Surrogate-model predictions

ML-estimated HSE06 hybrid DFT run on baddeleyite-type HfO2, complex formed by a phosphorus-on-hafnium substitution and an interstitial hydrogen atom finished: binding energy (positive if they attract) (between neutral defects) = 3.48 eV
estimated HSE06 hybrid DFT run on 4H-SiC, complex formed by a manganese-on-carbon substitution and a nitrogen-on-carbon substitution finished: binding energy (positive if they attract) (Mn_C(-1) + N_C(+1) → Mn_C–N_C(0)) = 0.84 eV